These calculated values have been blurred a little, so none is exact

With approximate HSE06 hybrid DFT, we obtain for the hydrogen interstitial paired with the hafnium vacancy (H_i–V_Hf) in hafnon (hafnium(IV) silicate) (remark: v_Hf(-4) may not be converged) a binding energy (positive if they attract) (v_Hf(-4) + H_i(+1) → v_Hf–H_i(-3)) of 2.8 eV.